These calculated values have been blurred a little, so none is exact.

Approximate DFT-HSE06 predicts the metastable (4-/5-) charge transition level above the VBM for W replacing Hf complexed with Sr replacing Hf in ZrHfO4 (Pc, #7, an ordered alloy) (remark: some electrons of Sr_Hf–W_Hf(-5) may be the host's own; Sr_Hf–W_Hf(-5) may not be converged) to be 4.53 eV.
Method: approximate DFT-r2SCAN; property: GB segregation energy at the energetically preferred site; structure: C in Au at 500 K; value: about -0.51 eV.
With approximate r²SCAN+rVV10 with HSE06 band edges, the Ec − EF at the interface for a film of Pb (111) on LaAlO3 (11−20) is about 1.4 eV.
With exchange and correlation described by approximate PBE0, the (1-/2-) charge transition level above the VBM for Ti replacing Hf complexed with N replacing O in ZrHfO4 (Pc, #7, an ordered alloy) is about 4.8 eV.
Within approximate DFT-r2SCAN, the upper limit of the migration energy for three-dimensional diffusion for interstitial Zr (Zr_{i}) diffusion in HfSiO4 (I41/amd, #141, zircon-type, q=+4) comes to 2.00 eV.
Entry for Pnma NiSi(111) on Pm-3m SrMg(100): approximate r²SCAN+rVV10 ideal work of separation (W_sep) = about 2.27 J/m².
Using approximate DFT-r2SCAN, we find that the 3D migration energy barrier Em for V_{C}-mediated In_{C} diffusion in C (Fd-3m, #227, diamond-cubic, q=-2, unpaired electrons: 1) (remark: r2SCAN's barrier changed by -0.86 eV from the smaller supercell to the larger, so it may not be converged in the cell's size) is about 9.86 eV.
Our approximate DFT-r2SCAN estimate of the GB segregation energy at the energetically preferred site for Sr dissolved in Ag at 800 K is about -0.8 eV.
Method: approximate DFT-HSE06; property: interface segregation energy with respect to a bulk-like site in In0.5Al0.5P; structure: interstitial F at the In0.5Al0.5P/In0.5Ga0.5P(001) interface (1.55×10¹⁴ per cm²); value: -0.03 eV.
We report the approximate DFT-r2SCAN migration barrier within the (1 0 0) plane for Ag migration by the interstitial mechanism in HfO2 (P21/c, monoclinic, charge +2, unpaired electrons: 1) as about 3.34 eV.
If you need the hole barrier from SiO2 into Ba2HfS4 for SiO2 (001) (P41212)/Ba2HfS4 (001) (I4/mmm), approximate r²SCAN+rVV10 with HSE06 band edges gives -2.6 eV.
For the vacancy–solute binding energy (positive values indicate attraction) for V_{Ru}-mediated Al_{Ru} diffusion in Ru, the approximate DFT-r2SCAN value is about 0.30 eV.
For reference, the approximate DFT-r2SCAN segregation free energy at grain boundaries (ΔF_seg) for Cr dissolved in Al at 850 K is about 0.1 eV.
Question: For interstitial H next to interstitial O in monoclinic HfO2 (P21/c), what is the (1+/1-) charge transition level above the VBM in approximate DFT-r2SCAN? Answer: 1.7 eV.
Next is the H interstitial complexed with C replacing O in monoclinic ZrO2 (remark: C_O–H_i(+5) may not be converged), where approximate DFT-HSE06 puts the (5+/3+) charge transition level above the VBM at about 2.24 eV.
